amorphous GeTeSeS (atomic ratio Ge:Te:Se:S = 38:25:5:32) | ML-r2SCAN+rVV10 (remark: a learned potential made the glass) | energy of formation: -0.1 eV/atom
tetragonal ZrPd$_{2}$Al$_{5}$ (I4/mmm) | ML-r2SCAN | ΔH$_{f}$: -0.7 eV/atom